Estimates, from a fitted model

compound | ML-estimated forbidden gap [electron volts]
BiOF0.12Br0.88 is 2.8
trigonal Sb4Se7Sn (P-3m1, trigonal) is 0.66
Mn0.95Al2Fe0.05O4 is 4.6
LiYS2 is 3.6
As0.76TePb0.24 is 0.53
ZnNiAs4S12 is 1.7
In2.4Ga1.6Cu2Se7 is 1.3
BiOCl0.56Br0.44 is 2.9